Surrogate-model predictions

Compound	Symmetry	System	Theory	Remark	Result
GaP	-	pair made of substitutional In on the Ga site and a P monovacancy	surrogate HSE06	-	E_bind for neutral defects (positive if bound) 0.77 eV
wurtzite AlN	P63mc	P on Al's site next to interstitial K	estimated HSE06	-	E_bind for Fermi level in the middle of the gap (positive if bound) -0.98 eV
m-HfO2	-	pair made of substitutional Sc on the Hf site and N in an interstitial position	ML-estimated HSE06	shallow levels aren't counted	trap level Et − Ev (0/−2) 2.9 eV
wurtzite GaN	P63mc	Mg on Ga's site next to a vacancy of N	ML-HSE06	-	E_bind for Mg_Ga^-1 + V_N^+1 ⇌ (Mg_Ga–V_N)^0 (positive if bound) 0.95 eV
alpha-Al2O3	-	pair made of substitutional Ba on the Al site and substitutional C on the O site	ML-HSE06	-	E_bind for Ba_Al^-1 + C_O^-1 ⇌ (Ba_Al–C_O)^-2 (positive if bound) -0.48 eV
α-quartz SiO2	-	pair made of substitutional Al on the Si site and N in an interstitial position	estimated HSE06	-	E_bind for Al_Si^-1 + N_i^+1 ⇌ (Al_Si–N_i)^0 (positive if bound) 1.78 eV
MgO	-	pair made of substitutional Cu on the Mg site and substitutional Y on the Mg site	estimated HSE06	shallow levels aren't counted	trap level Et − Ev (+2/+1) 0.76 eV
CdTe	-	Ti interstitial migration, triply positive	estimated HSE06	-	migration barrier 1.08 eV
rutile SnO2	P42/mnm	Mg on Sn's site next to a vacancy of O	ML-predicted HSE06	-	E_bind for Mg_Sn^-2 + V_O^+2 ⇌ (Mg_Sn–V_O)^0 (positive if bound) 2.32 eV
monoclinic ZrO2	-	pair made of substitutional Mg on the Zr site and N in an interstitial position	ML-predicted HSE06	-	E_bind for Mg_Zr^-2 + N_i^+1 ⇌ (Mg_Zr–N_i)^-1 (positive if bound) 1.26 eV
2H-MoS2	P63/mmc	pair made of substitutional P on the Mo site and Ni in an interstitial position	estimated HSE06	shallow levels aren't counted	trap level Et − Ev (0/−1) 1.2 eV
Si	-	pair made of a substitutional B impurity and a substitutional Na impurity	surrogate HSE06	-	E_bind for neutral defects (positive if bound) 1.22 eV
HfZrO4	Pc	Al on Zr's site next to Sr on Zr's site, an ordered alloy	ML-predicted HSE06	shallow levels aren't counted	trap level Et − Ev (−1/−3) 1.85 eV
ZnSe	-	pair made of substitutional Br on the Se site and a Se monovacancy	ML-predicted HSE06	shallow levels aren't counted	trap level Et − Ev (+3/+1) 1.01 eV
rutile GeO2	P42/mnm	Sb interstitial migration, net charge +5	ML-HSE06	-	migration barrier 2.11 eV
2H-WSe2	P63/mmc	C on Se's site next to C on Se's site	estimated HSE06	shallow levels aren't counted	trap level Et − Ev (−1/−2) 1.07 eV
zircon-type HfSiO4	-	pair made of substitutional Ga on the Hf site and substitutional Nb on the Si site	estimated HSE06	shallow levels aren't counted	trap depth Ec − Et (+1/0) 6.89 eV
C	Fd-3m	pair made of a substitutional Be impurity and Ni in an interstitial position	ML-estimated HSE06	shallow levels aren't counted	trap level Et − Ev (0/−1) 2.24 eV
Ge	-	pair made of a substitutional S impurity and Ni in an interstitial position	ML-estimated HSE06	-	E_bind for Fermi level at the conduction band minimum (positive if bound) 0.46 eV
cubic CaF2	-	pair made of substitutional Re on the Ca site and Cu in an interstitial position	ML-estimated HSE06	-	E_bind for Re_Ca^+3 + Cu_i^+2 ⇌ (Re_Ca–Cu_i)^+5 (positive if bound) -1.56 eV
beta-Ga2O3	C2/m	Al on Ga's site next to Fe on Ga's site	estimated HSE06	shallow levels aren't counted	trap level Et − Ev (+1/0) 0.67 eV
tetragonal SrTiO3	I4/mcm	Cl–vacancy pair moving on the O sublattice, singly positive	estimated HSE06	-	migration barrier 2.05 eV
bixbyite In2O3	-	pair made of substitutional Ca on the In site and substitutional P on the O site	ML-predicted HSE06	-	E_bind for Ca_In^-1 + P_O^+5 ⇌ (Ca_In–P_O)^+4 (positive if bound) 2.54 eV
fluorite CeO2	-	pair made of H in an interstitial position and Li in an interstitial position	ML-predicted HSE06	-	E_bind for H_i^+1 + Li_i^+1 ⇌ (H_i–Li_i)^+2 (positive if bound) 0.15 eV